At the ML-r2SCAN level, Y6LuBi3Pd2 [No. 191] shows a plasma frequency of 2.32 eV. According to ML-r2SCAN, Mn2Zn6Mg [Fmmm] has a plasma frequency of 4.78 eV. At the ML-r2SCAN level, Mg2IrZn3Ga4 [No. 115] shows a plasma frequency of 5.63 eV. At the ML-r2SCAN level, Sr2GaSn2 [No. 12] shows a plasma frequency of 1.77 eV. At the ML-r2SCAN+rVV10 level, NbCu14Sb7Se30 [P-42m] shows a plasma frequency of 1.30 eV. According to ML-r2SCAN, Sr3Ca2La10Ti5N5 [No. 84] has a plasma frequency of 1.68 eV. At the ML-r2SCAN level, CaBi2Si2 [No. 164] shows a plasma frequency of 2.47 eV. At the ML-r2SCAN level, Sc2ZrAgN [No. 123] shows a plasma frequency of 2.72 eV. At the ML-r2SCAN level, BaSr2Au4 [No. 71] shows a plasma frequency of 3.64 eV. According to ML-r2SCAN+rVV10, Ca2Sc2Bi2As [No. 139] has a plasma frequency of 2.25 eV. At the ML-r2SCAN level, Dy3Sc2S7 [No. 12] shows a plasma frequency of 2.09 eV. At the ML-r2SCAN level, Sc4SiPAs2 [P2/m] shows a plasma frequency of 3.30 eV. At the ML-r2SCAN level, Nb3Ni7 [No. 2] shows a plasma frequency of 2.44 eV. According to ML-r2SCAN, BaLaO2 [No. 141] has an unscreened plasma frequency ω_p from the r²SCAN functional of 4.47 eV. At the ML-r2SCAN level, Ti3Hg3B4 [No. 164] shows a plasma frequency of 4.02 eV. At the ML-r2SCAN level, TaReSi [No. 140] shows a plasma frequency of 2.82 eV. At the ML-r2SCAN level, Ba2In2Ga2SiSn3 [No. 38] shows a plasma frequency of 4.17 eV. At the ML-r2SCAN level, Ti12In2BIr6W3 [No. 44] shows a plasma frequency of 2.15 eV. According to ML-r2SCAN, Ca3Nb4CuB2 [Pm] has a plasma frequency of 2.69 eV. At the ML-r2SCAN level, Ba8NiSb8Se [Imm2] shows a plasma frequency of 0.93 eV. According to ML-r2SCAN, ZrCrCo4 [F-43m] has a plasma frequency of 3.35 eV. At the ML-r2SCAN+rVV10 level, Ho2CTe [No. 194] shows a plasma frequency of 1.54 eV. According to ML-r2SCAN, La9Cu12Pd2Pt4 [No. 64] has a plasma frequency of 2.46 eV. At the ML-r2SCAN level, Ca3Mg9Ti2 [Immm] shows a plasma frequency of 2.65 eV.